Surrogate-model predictions for possibly hypothetical materials (not simulated directly)

formula & method & remark & electron barrier [eV] \\
\hline
I4/mmm Pt2Si (100) deposited on R-3m TlSbTe2 (11-20) & ML-r2SCAN+rVV10 with HSE06 band edges & this method failed a lab check & 0.0 \\
P6_3/mmc Mg (0001) deposited on P2_12_12_1 As2O5 (100) & ML-r2SCAN+rVV10 with HSE06 band edges & this method failed a lab check & -0.2 \\
P4/mmm NbRu (101) deposited on R-3 CaPtF6 (11-20), coincidence cell 2 & ML-r2SCAN+rVV10 with HSE06 band edges & this method failed a lab check & 1.2 \\
Im-3m W (110) deposited on P-3m1 SnS2 (0001) & ML-r2SCAN+rVV10 with HSE06 band edges & this method failed a lab check & 0.8 \\
Fm-3m HfC (100) deposited on I4/mmm Ba2ZnN2 (001) & ML-r2SCAN+rVV10 with HSE06 band edges & this method failed a lab check & 0.5 \\
P-3m1 Co2AlSi2(0001) on F-43m BAs(111)B & ML-r2SCAN+rVV10 with HSE06 band edges & this method failed a lab check & 1.4 \\
P4/mmm TiAl (001) deposited on R-3m LaCuO2 (11-20) & ML-r2SCAN+rVV10 with HSE06 band edges & this method failed a lab check & 0.9 \\
Fm-3m ZrN (100) deposited on P4mm BaTiO3 (100) & ML-r2SCAN+rVV10 with HSE06 band edges & this method failed a lab check & 0.1 \\
Fm-3m Pt (100) deposited on I-43m Ca4Al6O13 (100) & ML-r2SCAN+rVV10 with HSE06 band edges & this method failed a lab check & 2.8 \\
Pm-3m NiAl (110) deposited on Fm-3m CrN (100) & ML-r2SCAN+rVV10 with HSE06 band edges & this method failed a lab check & 0.5 \\
I41md NbAs(001) on Fm-3m CdF2(110), fit 2 & ML-r2SCAN+rVV10 with HSE06 band edges & this method failed a lab check & 0.0 \\
Fm-3m ScS(100) on C2/c Bi2Ti4O11(100) & ML-r2SCAN+rVV10 with HSE06 band edges & this method failed a lab check & 0.4 \\
Pm-3m FeCo (110) deposited on I4mm BaSrTi2O6 (100) [perovskite (110)] & ML-r2SCAN+rVV10 with HSE06 band edges & this method failed a lab check & 0.1 \\
I4/mmm TiAl3 (001) deposited on F-43m BN (110) & ML-r2SCAN+rVV10 with HSE06 band edges & this method failed a lab check & 3.0 \\
Fm-3m CoSi2 (111) deposited on P4_2/mnm ZnF2 (101), coincidence cell 3 & ML-r2SCAN+rVV10 with HSE06 band edges & this method failed a lab check & 1.3 \\
P6_3/mmc Mg (0001) deposited on R-3c CaCO3 (10-11) & ML-r2SCAN+rVV10 with HSE06 band edges & this method failed a lab check & 2.3 \\
R-3m B13C2 (01-15) deposited on Cmcm AgCuS (010) & ML-r2SCAN+rVV10 with HSE06 band edges & this method failed a lab check & 0.6 \\
Fm-3m HfC (100) deposited on I-42d MgGeP2 (001) & ML-r2SCAN+rVV10 with HSE06 band edges & this method failed a lab check & 1.3 \\
Fm-3m Al (111) deposited on F-43m LiAlGe (110) & ML-r2SCAN+rVV10 with HSE06 band edges & this method failed a lab check & 0.2 \\
Fm-3m Ag(111) on R-3m Ba3P2O8(01-15), fit 2 & ML-r2SCAN+rVV10 with HSE06 band edges & this method failed a lab check & 3.2 \\
Fm-3m Al (111) deposited on C2/c Y2SiO5 (20-1) & ML-r2SCAN+rVV10 with HSE06 band edges & this method failed a lab check & 1.8 \\
Im-3m W(110) on R-3m CdCN2(01-12) & ML-r2SCAN+rVV10 with HSE06 band edges & this method failed a lab check & 1.5 \\
P6/mmm TaB2(0001) on Pmc21 AlGaN2(010) [wurtzite (10-10)], fit 4 & ML-r2SCAN+rVV10 with HSE06 band edges & this method failed a lab check & 1.7 \\
Pbcn W2C(010) on I-42m Cu2CdSiTe4(001) & ML-r2SCAN+rVV10 with HSE06 band edges & this method failed a lab check & 0.7 \\
I4_1/amd Mo2N (001) deposited on F-43m ZnS (100), coincidence cell 2 & ML-r2SCAN+rVV10 with HSE06 band edges & this method failed a lab check & 1.5 \\
Fm-3m PtSn2 (110) deposited on P2_1/c As2Se3 (010) & ML-r2SCAN+rVV10 with HSE06 band edges & this method failed a lab check & 0.9 \\
P6_3/mmc Hf (10-10) deposited on Pnna GeAsSe (001) & ML-r2SCAN+rVV10 with HSE06 band edges & this method failed a lab check & 1.3 \\
Fm-3m Pt (111) deposited on Fd-3m MgAl2O4 (111) & ML-r2SCAN+rVV10 with HSE06 band edges & this method failed a lab check & 4.0 \\
P4/mmm CoPt (001) deposited on Pnma NdBO3 (100) & ML-r2SCAN+rVV10 with HSE06 band edges & this method failed a lab check; 4f levels left out & 2.6 \\
Pm-3m LaPd3 (111) deposited on Pnma MoO3 (100) & ML-r2SCAN+rVV10 with HSE06 band edges & this method failed a lab check & 0.2 \\
Cmce Ga(100) on C2/m As2Te3(201), fit 2 & ML-r2SCAN+rVV10 with HSE06 band edges & this method failed a lab check & 0.2 \\
I4_1/amd Sn (100) deposited on Fm-3m NaCl (100), coincidence cell 3 & ML-r2SCAN+rVV10 with HSE06 band edges & this method failed a lab check & 3.1 \\